compound; symmetry; theory; predicted band gap [eV]
CoHfF6; C2/m; ML-r²SCAN+U; 4.09